Estimates from a network trained on simulations for real and hypothetical materials

- non-crystalline 45.9Ga₂O₃-49.6MgO-4.5B₂O₃ (mol%): ML-r2SCAN+rVV10 (remark: a learned potential made the glass) density 4.40 g/cm³
- tetragonal Y₂Pd₅Sn₂ (No. 123): ML-r²SCAN estimated band gap 0.00 eV
- hexagonal VIr₃B₂ (No. 191): ML-r²SCAN shear modulus 158 GPa
- non-crystalline Sb₃₀As₁₉P₁₆Se₃₅: ML-r²SCAN (remark: a learned potential made the glass) static dielectric constant 25.2
- BaS (Cmcm), Ba and S on each other's sites, charge: 0: ML-r2SCAN+rVV10 energy to exchange two nearby atoms 8.50 eV
- monoclinic C₂H₅IN₆PbS (No. 14), (101) facet: ML-r²SCAN ionization energy 5.97 eV
- Ba4Al4Zn2Si4SnGe (Pmmn): ML-r²SCAN shear modulus 34.9 GPa
- tetragonal LaAg₂GaSn (No. 129): ML-r²SCAN plasma frequency 4.67 eV
- triclinic Mg₃Sc₆Sn₃Rh₄ (No. 1): ML-r²SCAN phonon-limited resistivity at 300 K 100 μΩ cm
- monoclinic NaRe₂Ca₂F₆ (No. 5): ML-r²SCAN estimated band gap 0.49 eV
- amorphous Hf45Al40Ta15 oxide: ML-r2SCAN with HSE06's shift (remark: a learned potential made the glass; this method failed a lab check) estimated Tauc gap 5.10 eV
- rhombohedral EuNi₅In (No. 166): ML-r²SCAN bulk modulus 129 GPa
- rhombohedral AlFe₁₀Pd₄ (No. 166): ML-r2SCAN, quasi-harmonic to first order mean linear thermal expansion at 300 K by r2SCAN 12.0 10⁻⁶/K
- rhombohedral Fe₂NiAgAl₄ (No. 166), neutral V_Ag defect, Ag-rich limit: ML-r²SCAN formation energy 0.21 eV
- non-crystalline 49HfO₂-28ZrO₂-23CaO (mol%): ML-r2SCAN+rVV10 (remark: a learned potential made the glass) Young's modulus 124 GPa
- PtMnIn5 (P4/mmm): ML-r²SCAN plasma frequency 5.35 eV
- P-3m1 TiSe2(0001) on R3m MoS2(0001): ML-r2SCAN+rVV10 with HSE06 band edges (remark: this method failed a lab check) electron barrier 1.04 eV
- Sr2Zn2OSe2F2 (I4/mmm): ML-r²SCAN shear modulus 38.5 GPa
- rhombohedral Fe₅GaSi₂ (No. 166), (10-14) facet: ML-r²SCAN work function 4.30 eV
- In0.25Ga0.75As/Si on Ge(110): ML-HSE06 with spin–orbit coupling (remark: this method failed a lab check) hole barrier from the first layer into the second 0.21 eV
- Ba2ZnO3 (C2/c), interstitial H: an ML model of the study of a defect (r2SCAN, against HSE06's band edges) (remark: further charges may be stable) defect's formation energy in mid-gap, under the growth that favours it 0.88 eV
- Al₃Sc(111) in contact with α-cristobalite-structured SiO₂(101): ML-r2SCAN+rVV10 with HSE06 band edges electron barrier 3.36 eV
- Pd(111) in contact with diamond-structured C(110): ML-r2SCAN+rVV10 with HSE06 band edges electron barrier 3.99 eV
- MgF₂(100)/HfSe₃(001): ML-r2SCAN+rVV10 with HSE06 band edges valence offset (film less substrate) -5.65 eV
- RuAl(110) in contact with rutile-structured GeO₂(110): ML-r2SCAN+rVV10 with HSE06 band edges electron barrier 0.80 eV
- triclinic BiBaS(AsS₄) (No. 2): ML-HSE06 electronic permittivity 5.77
- RbKMgH4 (Cmcm), (010) surface: ML-r2SCAN+rVV10 surface energy 0.28 J/m²
- monoclinic Mg₂SbN₃ (No. 12): ML-DD-r2SCANH with spin-orbit coupling estimated band gap 3.70 eV
- orthorhombic KAgHfTe₂S (No. 62): ML-r²SCAN electron effective mass 0.70 electron masses
- rhombohedral La₃HfN₄ (No. 166), (01-18) facet: ML-r²SCAN work function 1.66 eV
- cubic AlFe₂Ga (No. 225), Ga/Fe site exchange, charge: 0: ML-r²SCAN energy to exchange two nearby atoms 0.52 eV
- non-crystalline Zr₀.₉₆B₀.₀₄O₀.₁₃₇N₁.₂₂₉: ML-r²SCAN (remark: a learned potential made the glass) static dielectric constant 29.7